{"compound": "a-Fe–Co–Ni–B (70 at.% Fe, 13 at.% Co, 7 at.% Ni and 10 at.% B)", "method": "ML-r2SCAN", "remark": "a learned potential made the glass", "⟨CN⟩": 12.4}
{"compound": "a-Ba–W–Mo (47 at.% Ba, 30 at.% W and 23 at.% Mo)", "method": "ML-r2SCAN", "remark": "a learned potential made the glass", "⟨CN⟩": 10.6}